Estimated by a model fitted to DFT

According to surrogate HSE06, interstitial arsenic diffusion in Ga2O3 (C2/m) (β-phase, charge -1) has a migration barrier of 0.47 eV.

According to ML-estimated HSE06, the Mn_Al–V_Al complex carrying total charge -3 in θ-Al2O3 has a migration barrier of 2.54 eV.

According to surrogate r2SCAN, O on interstitial sites [+2] in 4H-SiC has a migration barrier of 2.9 eV.

According to surrogate r2SCAN, migration of interstitial cobalt in GeO2 (P42/mnm) (rutile, charge +1) has a long-range migration barrier of 0.58 eV.

At the ML-estimated r2SCAN level, Si_N bound to a nearest-neighbour N vacancy in TiN (rock-salt) shows an activation energy for migration of 4 eV.

According to surrogate r2SCAN, Hf migration by the vacancy mechanism in Nb (Im-3m) (bcc, on Nb's site, paired with a vacancy of Nb) has a long-range migration barrier of 1.05 eV.

According to ML-estimated r2SCAN, Al substituting N and migrating via a N vacancy in WC-type TaN has a hopping barrier for long-range diffusion of 5.01 eV.

According to ML-estimated r2SCAN, vanadium diffusing interstitially in diamond-cubic Ge (Fd3̄m, #227) (neutral) has a migration barrier of 0.98 eV.

At the estimated r2SCAN level, interstitial Se atoms in the +2 charge state in SiO2 (P3221) (α-quartz) shows a migration barrier of 0.67 eV.

At the ML-estimated r2SCAN level, Ta_int^+3 in zinc-blende GaSb shows an energy barrier for diffusion (excluding formation) of 1.45 eV.

At the estimated HSE06 level, interstitial W atoms with charge +3 in YF3 (Pnma) (orthorhombic) shows a migration barrier of 2.12 eV.

At the surrogate r2SCAN level, vacancy-mediated arsenic diffusion in SnO2 (P42/mnm) (rutile, on O's site, paired with a vacancy of O, charge +1) shows a kinetic barrier to long-range diffusion of 2.54 eV.

At the ML-estimated HSE06 level, In migration by the interstitial mechanism in CdTe (F-43m) (zinc-blende, charge +1) shows a migration barrier of 0.85 eV.

At the ML-estimated r2SCAN level, Ga_N bound to a nearest-neighbour N vacancy in charge state +1 in Si2N2O (Cmc21) (orthorhombic) shows a diffusion barrier of 3.89 eV.

At the ML-predicted HSE06 level, the interstitial S atom in the +1 charge state in bulk 2H-WSe2 shows an energy barrier for diffusion (excluding formation) of 1.09 eV.

At the ML-estimated r2SCAN level, the 0 state of vacancy-mediated Pt_C (V_C partner) in C (Fd-3m) (diamond-cubic) shows a migration barrier of 8.64 eV.

At the surrogate HSE06 level, Ta migration by the interstitial mechanism in TiO2 (I41/amd) (anatase, charge +2) shows a diffusion barrier of 1.6 eV.

According to ML-estimated r²SCAN, interstitial vanadium diffusion in monoclinic zirconia (charge state +2) has a migration barrier of 2.75 eV.

According to ML-predicted r2SCAN, Co(i) [0] in GaAs (F-43m) (zinc-blende) has a diffusion barrier of 0.32 eV.

According to estimated r2SCAN, interstitial Cr atoms with charge -1 in silicon has a migration barrier of 0.79 eV.

According to ML-estimated r2SCAN, Cd on the B site paired with a B vacancy carrying total charge +2 in BAs (zinc-blende) has a migration enthalpy of 3.43 eV.

According to ML-predicted r2SCAN, the +1 state of the interstitial P atom in rock-salt MgO has a hopping barrier for long-range diffusion of 1.23 eV.

At the surrogate r2SCAN level, Hf_i, q = +4 in ZnTe (F-43m) (zinc-blende) shows a long-range migration barrier of 1.59 eV.

At the estimated HSE06 level, the interstitial Pt atom with charge +1 in Y2O3 (bixbyite) shows a migration enthalpy of 1.19 eV.